Estimated by a model fitted to DFT

Within ML-HSE06, Si on Zr's site next to Sn on Zr's site in monoclinic ZrO2 is found to have a neutral binding energy of 0.31 eV.